The (100) surface plane of TlCa2Cl5 (P21/c, monoclinic) (from the bulk band edges) was studied in ML-HSE06, where its IP equals 7.2 eV. Within ML-HSE06, the (010) surface plane of RaSrGa4O8 (Imm2, orthorhombic) (from the bulk band edges) is found to have an IP of 7.7 eV. Within ML-r2SCAN+rVV10, the (001) surface plane of TePt4Se3O20 (P21/c, monoclinic) (from the bulk band edges) is found to have an IP of 8.1 eV. Within ML-r2SCAN, the (110) surface plane of Li2CaTiO4 (I-42m, tetragonal) (from the bulk band edges) is found to have an IP of 5.8 eV.